Task: estimate the ML model of a dielectric-dependent hybrid+SOC result for the La₀.₅Bi₀.₅Al₀.₂₅Sc₀.₇₅O₃/LaScO₃ interface grown on BaSnO₃(001) (remark: this method failed a lab check).
Answer: ΔEv (first layer relative to the second layer) 0.63 eV

Task: estimate the ML-RPBE result for the (011) surface of RhGa (space group Pnma).
Answer: H adsorption energy (RPBE) -0.16 eV

Task: estimate the ML-r2SCAN+rVV10 with HSE06 band edges result for the PtCoO₂(01-12)/SrIn₂O₄(100) interface (remark: this method failed a lab check).
Answer: n-type barrier height 1.01 eV

Task: estimate the ML-r2SCAN meta-GGA result for Zr3Ti4Sb2 (space group C2/m).
Answer: estimated band gap 0.00 eV

Q: What does an ML model of the study of adsorption in HSE06 (starting from r2SCAN's structures) give for the (1 1 1) Sr₂AgAu surface (space group Pmc2₁, orthorhombic)?
A: The HSE06 adsorption energy of CO is -0.62 eV.

Task: estimate the ML-r2SCAN meta-GGA result for Ge and Y on each other's sites in GeY3S6 (space group I-42m) (charge: 0).
Answer: defect formation energy E_form of a closely spaced antisite pair 1.39 eV

Q: What does ML-r2SCAN+rVV10 with HSE06 band edges give for the CoSi₂(110)/CuAlSe₂(101) interface (remark: this method failed a lab check)?
A: The n-type barrier height is 1.21 eV.

Task: estimate the ML-r2SCAN+rVV10 result for the Pt(110)–ML GaS interface.
Answer: unrelaxed work of adhesion 1.27 J/m^2